Task: estimate the ML-r²SCAN result for Mg4Pt15Sb in P4/mmm.
Answer: plasma frequency 4.0 eV

Task: estimate the ML-r²SCAN result for NbCe₁₈La₂Cs₃O₄₁ in P4/m.
Answer: plasma energy in r2SCAN 0.3 eV